Throughout this document, values are a machine-learned model's estimates of what the named functional would produce, not calculations or measurements. Some random noise has been added.

In the ML-HSE06 description of Bi incorporated on the Ga sublattice adjacent to an interstitial Ag atom in alpha-GaN, the E_bind (neutral defects, energy released on pairing) is about 0.2 eV.
Method: ML-r2SCAN; property: relaxed interfacial work of separation; structure: NiAl (110) on B-ended ZrB2 (0001) (aluminium diboride structure) with 1.4e15 atoms/cm² of H trapped beneath the film (remark: not checked against measurements); value: about 0.7 J/m2.
System: a substitutional As atom at the boundary between Si (110) and a film of HfGe2 (C49) (remark: an idealized interface); functional: ML-r2SCAN; solute segregation energy (energy with the dopant at its preferred interface site less that with it in the semiconductor): -0.7 eV.
Checked the ML-r2SCAN interface segregation energy for the VN (rock salt)/Si (110) interface with C occupying one Si site (remark: an idealized interface) and got -0.4 eV.
In the case of one Li atom in an interstitial position located at the Si (100)/TiAl2 (relaxed from COD 1528043) boundary (remark: an idealized interface), the segregation energy (final minus initial energy as the dopant leaves the semiconductor interior for the best interface site) from ML-r2SCAN is -0.4 eV.
With exchange and correlation described by ML-HSE06, the binding energy (positive if they attract) (between neutral defects) for Bi(Ge)-Bi(Ge) in α-Ge is 0.4 eV.
When the Bi (0001)-on-ZrO2 (101) (tetragonal zirconia structure) interface carrying F at 8.1 atoms per nm² (remark: not checked against measurements) is treated with ML-r2SCAN, the separation energy per unit area (after relaxation, impurity kept on the side that minimizes the energy) is 0.7 J/m2.
